Estimates from a network trained on simulations (not calculations):

[an ML model of a dielectric-dependent hybrid + SOC] β-Al0.75In0.5Ga0.75O3/β-Al0.5Ga1.5O3 on β-Al0.5Ga1.5O3(010) (remark: this method failed a lab check): hole barrier from the first layer into the second = 0.0 eV
[an ML model of a dielectric-dependent hybrid + SOC] interface of β-Al0.75In0.25GaO3 with β-(Al0.75In0.25)2O3, (001) orientation, at the in-plane lattice constant of β-Ga2O3 (remark: this method failed a lab check): hole barrier from the first layer into the second = 0.2 eV
[an ML model of a dielectric-dependent hybrid + SOC] interface of KTa0.5Nb0.5O3 with BaSn0.25Ge0.75O3, (001) orientation, at the in-plane lattice constant of BaSn0.25Ge0.75O3 (remark: this method failed a lab check): hole barrier from the first layer into the second = -0.2 eV
[an ML model of a dielectric-dependent hybrid + SOC] interface of LaScO3 with Y0.5Bi0.5ScO3, (001) orientation, at the in-plane lattice constant of CaHfO3 (remark: this method failed a lab check): hole barrier from the first layer into the second = -0.9 eV
[an ML model of a dielectric-dependent hybrid + SOC] interface of SrSnO3 with Ba0.5Ca0.5TiO3, (001) orientation, at the in-plane lattice constant of GdScO3 (remark: this method failed a lab check): hole barrier from the first layer into the second = -0.9 eV
[an ML model of a dielectric-dependent hybrid + SOC] interface of KTa0.75Sb0.25O3 with K0.5Ag0.5TaO3, (001) orientation, at the in-plane lattice constant of K0.5Na0.5TaO3 (remark: this method failed a lab check): hole barrier from the first layer into the second = -0.6 eV
[an ML model of a dielectric-dependent hybrid + SOC] β-Al0.25Ga1.75O3/β-Al0.75In0.5Ga0.75O3 on β-Al0.5Ga1.5O3(010) (remark: this method failed a lab check): hole barrier from the first layer into the second = -0.1 eV
[an ML model of a dielectric-dependent hybrid + SOC] β-Al1.25In0.5Ga0.25O3/β-Al0.75In0.5Ga0.75O3 on β-Al0.5Ga1.5O3(001) (remark: this method failed a lab check): hole barrier from the first layer into the second = -0.2 eV
[an ML model of a dielectric-dependent hybrid + SOC] β-Al1.25Ga0.75O3/β-Al1.5In0.5O3 on β-Ga2O3(001) (remark: this method failed a lab check): hole barrier from the first layer into the second = 0.1 eV
[an ML model of a dielectric-dependent hybrid + SOC] interface of β-(Al0.75Ga0.25)2O3 with β-Al0.5In0.25Ga1.25O3, (−201) orientation, at the in-plane lattice constant of β-Ga2O3 (remark: this method failed a lab check): hole barrier from the first layer into the second = -0.5 eV
[an ML model of a dielectric-dependent hybrid + SOC] interface of Ba0.5Sr0.5Zr0.25Ti0.75O3 with NaSbO3, (001) orientation, at the in-plane lattice constant of SrTiO3 (remark: this method failed a lab check): hole barrier from the first layer into the second = 0.9 eV
[an ML model of a dielectric-dependent hybrid + SOC] interface of NaTaO3 with SrZr0.25Sn0.75O3, (001) orientation, at the in-plane lattice constant of LaInO3 (remark: this method failed a lab check): hole barrier from the first layer into the second = 0.6 eV